ML-r2SCAN+rVV10 predicts that SiO<sub>2</sub>–Na<sub>2</sub>O–ZnO glass (80.9 mol% SiO<sub>2</sub>, 12.4 mol% Na<sub>2</sub>O, 6.7 mol% ZnO) (remark: a learned potential made the glass) has a density (d) of 2.41 g/cc.
ML-r2SCAN+rVV10 predicts that Nb<sub>2</sub>O<sub>5</sub>–ZrO<sub>2</sub>–Ta<sub>2</sub>O<sub>5</sub> glass (41.1 mol% Nb<sub>2</sub>O<sub>5</sub>, 45 mol% ZrO<sub>2</sub>, 14 mol% Ta<sub>2</sub>O<sub>5</sub>) (remark: a learned potential made the glass) has a density (d) of 5.24 g/cc.
ML-r2SCAN+rVV10 predicts that amorphous Zr46Y35Al19 oxide (remark: a learned potential made the glass) has a density (d) of 5.04 g/cc.
ML-r2SCAN+rVV10 gives In<sub>2</sub>O<sub>3</sub>–SnO<sub>2</sub>–WO<sub>3</sub>–ZrO<sub>2</sub> glass (35.1 mol% In<sub>2</sub>O<sub>3</sub>, 36.5 mol% SnO<sub>2</sub>, 17.6 mol% WO<sub>3</sub>, 10.8 mol% ZrO<sub>2</sub>) (remark: a learned potential made the glass) a density (d) of 6.73 g/cc.
ML-r2SCAN+rVV10 gives Si<sub>0.9</sub>Al<sub>0.1</sub>O<sub>1.65</sub>N<sub>0.2</sub> glass (remark: a learned potential made the glass) a density (d) of 2.37 g/cc.
ML-r2SCAN meta-GGA predicts that amorphous Ni68Si16W16 (remark: a learned potential made the glass) has a density (d) of 10.64 g/cc.
ML-r2SCAN+rVV10 gives Zn<sub>43</sub>Sb<sub>34</sub>Se<sub>23</sub> glass (at.%) (remark: a learned potential made the glass) a density (d) of 5.63 g/cc.
ML-r2SCAN+rVV10 gives TeO<sub>2</sub>–HfO<sub>2</sub>–B<sub>2</sub>O<sub>3</sub> glass (41.7 mol% TeO<sub>2</sub>, 39.3 mol% HfO<sub>2</sub>, 19 mol% B<sub>2</sub>O<sub>3</sub>) (remark: a learned potential made the glass) a density (d) of 5.79 g/cc.
ML-r2SCAN meta-GGA predicts that amorphous Fe81Na15P4 (remark: a learned potential made the glass) has a density (d) of 6.02 g/cc.
ML-r2SCAN+rVV10 predicts that TiO<sub>2</sub>–SrO–MgO–HfO<sub>2</sub> glass (40 mol% TiO<sub>2</sub>, 33 mol% SrO, 15 mol% MgO, 12 mol% HfO<sub>2</sub>) (remark: a learned potential made the glass) has a density (d) of 4.72 g/cc.
ML-r2SCAN+rVV10 gives TiO<sub>2</sub>–Y<sub>2</sub>O<sub>3</sub>–Lu<sub>2</sub>O<sub>3</sub>–ZrO<sub>2</sub> glass (43.7 mol% TiO<sub>2</sub>, 17.2 mol% Y<sub>2</sub>O<sub>3</sub>, 15.2 mol% Lu<sub>2</sub>O<sub>3</sub>, 23.8 mol% ZrO<sub>2</sub>) (remark: a learned potential made the glass) a density (d) of 5.86 g/cc.
ML-r2SCAN meta-GGA predicts that non-crystalline Fe<sub>70</sub>Co<sub>10</sub>Hf<sub>5</sub>B<sub>15</sub> (at.%) (remark: a learned potential made the glass) has a density (d) of 8.18 g/cc.
ML-r2SCAN meta-GGA gives Fe<sub>7</sub>Si<sub>73</sub>B<sub>20</sub> glass (at.%) (remark: a learned potential made the glass) a density (d) of 4.05 g/cc.
ML-r2SCAN+rVV10 predicts that SiO<sub>2</sub>–ZrO<sub>2</sub> glass (60 mol% SiO<sub>2</sub>, 40 mol% ZrO<sub>2</sub>) (remark: a learned potential made the glass) has a density (d) of 3.39 g/cc.
ML-r2SCAN+rVV10 predicts that Si<sub>6</sub>As<sub>26</sub>Sb<sub>28</sub>Se<sub>40</sub> glass (at.%) (remark: a learned potential made the glass) has a density (d) of 4.90 g/cc.
ML-r2SCAN+rVV10 predicts that SrO–SiO<sub>2</sub>–B<sub>2</sub>O<sub>3</sub>–Al<sub>2</sub>O<sub>3</sub> glass (57 mol% SrO, 26.7 mol% SiO<sub>2</sub>, 12.8 mol% B<sub>2</sub>O<sub>3</sub>, 3.5 mol% Al<sub>2</sub>O<sub>3</sub>) (remark: a learned potential made the glass) has a density (d) of 3.62 g/cc.
ML-r2SCAN+rVV10 gives Ca<sub>0.5</sub>Si<sub>0.5</sub>O<sub>0.8</sub>N<sub>0.47</sub> glass (remark: a learned potential made the glass) a density (d) of 2.92 g/cc.
ML-r2SCAN+rVV10 gives amorphous Hf46La28Lu26 oxide (remark: a learned potential made the glass) a density (d) of 8.40 g/cc.
ML-r2SCAN+rVV10 gives Ta<sub>2</sub>O<sub>5</sub>–Nb<sub>2</sub>O<sub>5</sub>–TiO<sub>2</sub> glass (48.3 mol% Ta<sub>2</sub>O<sub>5</sub>, 18.3 mol% Nb<sub>2</sub>O<sub>5</sub>, 33.3 mol% TiO<sub>2</sub>) (remark: a learned potential made the glass) a density (d) of 6.20 g/cc.
ML-r2SCAN+rVV10 predicts that Al<sub>0.65</sub>Si<sub>0.35</sub>O<sub>0.69</sub>N<sub>0.66</sub> glass (remark: a learned potential made the glass) has a density (d) of 3.03 g/cc.
ML-r2SCAN meta-GGA gives amorphous Fe69B23Si8 (remark: a learned potential made the glass) a density (d) of 6.99 g/cc.
ML-r2SCAN meta-GGA predicts that non-crystalline W<sub>70</sub>Nb<sub>15</sub>C<sub>15</sub> (at.%) (remark: a learned potential made the glass) has a density (d) of 15.65 g/cc.
ML-r2SCAN+rVV10 predicts that amorphous Ta85Zr13Ti2 oxide (remark: a learned potential made the glass) has a density (d) of 7.27 g/cc.
ML-r2SCAN+rVV10 gives Nb<sub>2</sub>O<sub>5</sub>–TeO<sub>2</sub> glass (37.9 mol% Nb<sub>2</sub>O<sub>5</sub>, 62.1 mol% TeO<sub>2</sub>) (remark: a learned potential made the glass) a density (d) of 4.87 g/cc.